{"formula": "trigonal AgSbTeSe6", "sg": "P-31c", "case": "absolute temperature 300 K", "xc": "ML-r2SCAN", "k_L (no isotope scattering) [W m-1 K-1]": 1.1}
{"formula": "triclinic GdHfZr4GeNbO16", "sg": "P1", "xc": "ML-r2SCAN", "r2SCAN-BTE orientationally averaged lattice thermal conductivity at 300 K in the isotopically pure limit [W m-1 K-1]": 2.4}
{"formula": "monoclinic Mn3NbO8", "sg": "Cc", "case": "absolute temperature 300 K", "xc": "ML-r2SCAN", "k_L (no isotope scattering) [W m-1 K-1]": 9}
{"formula": "Ca3ZnSi8O20", "sg": "Ama2", "case": "at 300 K", "xc": "ML-r2SCAN", "k_L (no isotope scattering) [W m-1 K-1]": 1.5}
{"formula": "monoclinic La15GdO24", "sg": "C2", "case": "absolute temperature 300 K", "xc": "ML-r2SCAN", "k_L (no isotope scattering) [W m-1 K-1]": 6}
{"formula": "tetragonal CaMgMo2O8", "sg": "I-4m2", "case": "absolute temperature 300 K", "xc": "ML-r2SCAN", "k_L (no isotope scattering) [W m-1 K-1]": 1.4}
{"formula": "Zr10GeSb12Pt13", "sg": "Pm-3", "case": "temperature: 300", "xc": "ML-r2SCAN", "r2SCAN-BTE orientationally averaged lattice thermal conductivity at 300 K in the isotopically pure limit [W m-1 K-1]": 6}
{"formula": "orthorhombic Ba2TaO3N", "sg": "Cmcm", "case": "absolute temperature 300 K", "xc": "ML-r2SCAN", "k_L (no isotope scattering) [W m-1 K-1]": 5}